Predictions of a model fitted to DFT:

crystal, space group, case, method, remark, result
Rb3H2I3Br4, Pmmn, -, ML-r2SCAN+rVV10, -, estimated band gap 2.33 eV
a-Bi47S40Y13, -, -, ML-r2SCAN meta-GGA, a learned potential made the glass, low-frequency dielectric constant 27.7
Zn2Be11S12, No. 5, carriers: holes, "ML-HSE06 with spin-orbit coupling where it matters, averaged at 300 K, over all directions", -, average effective mass of holes with the HSE06 hybrid functional 0.65 m_e
face-centered cubic silver, -, scandium dissolved at low concentration, ML-r2SCAN meta-GGA, -, E_sol relative to the pure solute element -0.50 eV
Y2Cu3Ag3Pt4(110) surface, No. 99, -, ML-r2SCAN meta-GGA, -, vacuum work function 4.16 eV
Tl9AlTi3O12(001) surface, No. 1, -, ML-r2SCAN meta-GGA, -, surface energy 0.19 J m-2
Na6LaAs3, Immm, (101) surface, ML-r2SCAN meta-GGA, -, VBM depth below vacuum 2.66 eV
Be4SiAs2Te3, No. 115, temperature: 300, ML-r2SCAN meta-GGA, -, "average LTC at 300 K excluding isotope scattering, from r2SCAN Boltzmann transport calculations 70 W/(m·K)"
Y6Al2Ag2O13, No. 8, -, ML-PBE0, without LO-TO splitting, highest phonon wavenumber at q = 0 (without LO–TO splitting) 802 1/cm
junction between AlGaN (37.5% Al) and InAlN (12.5% In) on GaN(0001), -, -, ML-HSE06 + spin-orbit coupling, this method failed a lab check, conduction band discontinuity ΔEc (positive if higher in the second layer) 0.20 eV
SrCa2MgSi2O9, No. 2, -, ML-r2SCAN meta-GGA, -, me* 1.98 m_e
Cu2Al2Te3Se, Fmm2, -, ML-r2SCAN meta-GGA, -, clamped-ion permittivity ε∞ computed with the r2SCAN functional 8.3
spinel LiInCr4O8, -, "Cr_i diffusion, ion charge: 2, path: the easiest", ML-HSE06 on a learned potential's paths, -, activation energy for migration 1.40 eV
La12YAl3, No. 123, -, ML-r2SCAN meta-GGA, -, bulk modulus K 33.6 GPa
BaP2O6 (barium metaphosphate), No. 15, point defect O_i, ML-DD-RSH-CAM, further charges may be stable, (+/0) charge transition level above the VBM 3.30 eV
"a-Ta2O5-Nb2O5-HfO2 (31.8 mol% Ta2O5 and 23.3 mol% Nb2O5, balance HfO2)", -, -, ML-r2SCAN with HSE06's shift, a learned potential made the glass; this method failed a lab check, estimated band gap energy by the Tauc method 4.42 eV
junction between β-Al0.75In0.25GaO3 and β-(Al0.625Ga0.375)2O3 on β-Al0.5Ga1.5O3(−201), -, -, an ML model of a dielectric-dependent hybrid + spin-orbit coupling, this method failed a lab check, conduction band discontinuity ΔEc (positive if higher in the second layer) 0.54 eV
amorphous Al36Si35Sc29 oxynitride with 37% N, -, -, ML-r2SCAN meta-GGA, a learned potential made the glass, estimated electronic gap counting tail states 3.07 eV
MgTiV(PO4)3, Cc, -, ML-r2SCAN+U, -, formation enthalpy -2.78 eV/atom
HgSe (mercury selenide), No. 154, point defect La_Hg, ML-HSE06 hybrid DFT, further charges may be stable, (+/0) charge transition level above the VBM 1.43 eV
TaIr3(100) contact to rhombohedral LaAlO3(10-14), -, -, ML-r2SCAN+rVV10 with HSE06 band edges, this method failed a lab check, φBn 1.39 eV
Li2CrCoBr4Cl2, No. 9, -, ML-r2SCAN+U and HSE06, -, high-frequency dielectric constant ε∞ 3.55
bilayer Ta2SiS4, -, -, ML-r2SCAN+rVV10, this method failed a lab check, work of adhesion 0.343 J m-2
TiNF (titanium nitride fluoride), No. 123, -, ML-r2SCAN+rVV10, -, estimated band gap 0.17 eV
RhSbS4, C2/m, -, ML-r2SCAN+rVV10, -, me* 0.77 m_e
ScZnGaO4, No. 160, -, ML-r2SCAN meta-GGA, -, formation enthalpy -2.58 eV/atom
ZnW4O12, No. 1, -, ML-r2SCAN+U and HSE06, -, high-frequency dielectric constant ε∞ 7.63
BaCu2SnSe4 (CBTSe), No. 40, -, ML-r2SCAN and r2SCAN+rVV10, -, low-frequency dielectric constant 12.1
GaZrSe, No. 129, -, ML-r2SCAN+rVV10, -, estimated band gap 0.00 eV
MgGa2Se4, P-42m, -, ML-r2SCAN meta-GGA, -, clamped-ion permittivity ε∞ computed with the r2SCAN functional 6.00
La2Cr2O9, P-1, "Cr on La's site, in the growth that favours it most", ML-r2SCAN with HSE06 band edges, further charges may be stable, defect formation enthalpy with the Fermi energy at midgap 2.49 eV
SmCuPb(11-20) surface, No. 186, -, "ML-BEEF-vdW, on RPBE's structures", -, adsorption energy ΔE_Cl calculated with the BEEF-vdW functional -2.65 eV